These calculated values have been blurred a little, so none is exact.

In this work, the activation energy of diffusion for diffusion of the Mg_Ta-Vac_Ta complex in bcc Ta (Im-3m) at the approximate r2SCAN meta-GGA level is 3.50 eV.
Property: electron barrier from the lower sheet into the upper; system: monolayer PdSe2 stacked on monolayer PtS2; approximate r²SCAN+rVV10 with HSE06 band edges value: 0.73 eV.
As for As substituting for Ge or Si at the Si0.75Ge0.25/Si(110) heterointerface (0.6×10¹⁴ atoms/cm²) (remark: the alloy is an ordered stand-in), the segregation energy (from the interior of Si) with approximate r2SCAN meta-GGA comes out at 0.00 eV.
The migration barrier (within the (0 0 1) plane) for migration of the W interstitial in wurtzite GaN (P63mc, q=+3, unpaired electrons: 1), according to approximate HSE06 hybrid DFT, is 1.21 eV.
Within the approximate r2SCAN meta-GGA approximation, the metastable transition level above valence band (+4/+3) for the N–B complex (NO–BMg) in B1 MgO (remark: B_Mg–N_O(+4) has rearranged away from the named sites; B_Mg–N_O(+4) may not be converged) takes the value about 0.56 eV.
For the H–Ge complex (H_i–Ge_La) in hexagonal La2O3 (P-3m1), the approximate HSE06 hybrid DFT binding energy (positive if they attract) (Fermi level at mid-gap) is 0.72 eV.
For the shift of the electron barrier for the Al dopant occupying Si site 2 in layer 2 of an amorphous Ti0.50(Si,Ge)0.50 contact to Si0.5Ge0.5 (2 Ge and 2 Si nearest neighbors, sample 3), the approximate r²SCAN (Ansatz, on VASP's structure) value is 0.3 eV.
